ML-HSE06 with spin–orbit coupling predicts that the Ga0.1875Al0.8125As/In0.25Al0.75As0.875P0.125 heterojunction, (001) orientation, at the in-plane lattice constant of InP (remark: this method failed a lab check) has a valence band offset ΔEv (positive if lower in the second layer) of 0.07 eV.
ML-HSE06 with spin–orbit coupling gives the Ga0.6875In0.3125As/AlP heterojunction, (001) orientation, at the in-plane lattice constant of Al0.25Ga0.75P (remark: this method failed a lab check) a valence band offset ΔEv (positive if lower in the second layer) of 1.46 eV.
ML-HSE06 with spin–orbit coupling gives the GaP0.125As0.875/AlAs heterojunction, (001) orientation, at the in-plane lattice constant of In0.875Al0.125P (remark: this method failed a lab check) a valence band offset ΔEv (positive if lower in the second layer) of 0.57 eV.
ML-HSE06 with spin–orbit coupling predicts that MgSe0.75Te0.25/In0.3125Ga0.6875As on InP(001) (remark: this method failed a lab check) has a valence band offset ΔEv (positive if lower in the second layer) of -1.18 eV.